Machine-learning estimates (not calculations)

InxGa1−xAs (x = 0.875)/Al0.375Ga0.625As0.75P0.25 interface, coherently strained to (001)-oriented In0.375Al0.625As by ML-HSE06+SOC (remark: this method failed a lab check) => hole barrier from the first layer into the second 0.3 eV
a-Ga0.6Sr0.4O1.3/GaN interface by ML-r2SCAN with hybrid band edges (remark: a learned potential made the glass; this method failed a lab check) => electron barrier 1.0 eV
NiPtSi2 (space group Pmc21), (110) surface by an ML model of the study of adsorption in HSE06 (starting from r2SCAN's structures) => adsorption energy of H by HSE06 -0.8 eV
Si0.78125Ge0.21875/Si0.78125Ge0.15625Sn0.0625 on Si0.625Ge0.375(001) by ML-HSE06+SOC (remark: this method failed a lab check) => electron barrier from the first layer into the second 0.1 eV
Pr5Pu4Te (space group #87) by ML-r²SCAN => resistivity at 300 K 154 μΩ cm
Os2Si3 (space group Pbcn), In on Si's site by ML-r2SCAN with HSE06 band edges (remark: further charges may be stable) => transition level above valence band (0/-1) 0.0 eV
yttrium palladium bismuthide (space group #216), point defect H_{i} by ML-HSE06 (remark: further charges may be stable) => transition level above valence band (0/-1) 0.0 eV
orthorhombic potassium thioantimonate by ML-r²SCAN => hole mass 2.9 m_e
Ba6NiCu2 (space group Amm2) by ML-r2SCAN+rVV10 => predicted band gap 0.0 eV
a-Ta2O5–Al2O3–Lu2O3 (75 mol% Ta2O5, 21 mol% Al2O3, 4 mol% Lu2O3) by ML-r2SCAN with HSE06's shift (remark: a learned potential made the glass; this method failed a lab check) => predicted Tauc gap 4.8 eV
a-Ba0.9B0.1O1.05/GaN interface by ML-r2SCAN with hybrid band edges (remark: a learned potential made the glass; this method failed a lab check) => electron barrier 0.9 eV
a-HfO2/Nb3W interface by ML-r²SCAN (remark: a learned potential made the glass) => unrelaxed work of separation 3.1 J/m²
Ca3Pt8Ag (space group #160) by ML-r²SCAN => bulk modulus 155 GPa
bismuth sulfide (space group #62), vanadium on the Bi site by ML-r2SCAN+rVV10 with HSE06 band edges (remark: further charges may be stable) => transition level above valence band (+1/0) 0.9 eV
SrCuInGa (space group #62) by ML-r²SCAN => bulk modulus 52 GPa
(10-10)-oriented Ba3MgSi2O8 surface (space group #147) by ML-r²SCAN => ionization potential 4.4 eV